Q: What does ML-r²SCAN give for Hf4InCd (P4/mmm)?
A: The electron-phonon resistivity at 300 K is 32.7 micro-ohm cm.

Task: estimate the ML-DD-r2SCANH with spin-orbit coupling result for Y6NpO12 (R-3).
Answer: estimated bandgap 4.68 eV

Q: What does ML-HSE06+SOC give for In0.75Al0.25As0.625Sb0.375/InAs on InAs(001) (remark: this method failed a lab check)?
A: The VBM of In0.75Al0.25As0.625Sb0.375 relative to InAs is 0.26 eV.

Task: estimate the ML-r2SCAN+rVV10 result for the BiOBr monolayer/CoSi2(111) interface.
Answer: Wad (unrelaxed) 0.28 J m⁻²

Q: What does ML-r2SCAN+rVV10 with HSE06 band edges give for Pm-3n Cr3Si(100) on P63/mmc InSe(0001) (remark: this method failed a lab check)?
A: The n-SBH is 0.68 eV.

Q: What does ML-r2SCAN+U give for La4SrSi3O13 (P6_3)?
A: The effective mass of electrons is 4.8 m_e.

Q: What does ML-r2SCAN+rVV10 give for the (110) face of Ta2MnB2 (Immm)?
A: The work function is 4.40 eV.

Q: What does ML-r2SCAN+rVV10 give for the trigonal boria-type B2O3(01−11)–Pt(001) interface (remark: this method failed a lab check)?
A: The interfacial cleavage energy is 0.42 J m⁻².

Task: estimate the ML-r²SCAN result for ZnFe7Ge10Ir (P6/mmm).
Answer: formation energy 0.05 eV per atom

Task: estimate the ML-r2SCAN+D3 result for amorphous Pb35Te52S13 (at.%) (remark: a learned potential made the glass).
Answer: estimated band gap Eg excluding band-tail states 1.23 eV

Task: estimate the ML-r²SCAN result for amorphous SiO2 with a Ti3Pt metal gate (remark: a learned potential made the glass).
Answer: W_sep (unrelaxed) 2.79 J m⁻²

Task: estimate the ML-r²SCAN result for TbTa10Nb3N7 (P3).
Answer: bulk modulus B0 268 GPa